{"compound": "WSi2(110) contact to ML TiS3", "method": "ML-r²SCAN+rVV10 with HSE06 band edges", "remark": "this method failed a lab check", "n-type SBH [eV]": 0.14}
{"compound": "monolayer WSSe (Se side down) on Ag(100)", "method": "ML-r²SCAN+rVV10 with HSE06 band edges", "remark": "this method failed a lab check", "n-type SBH [eV]": 0.76}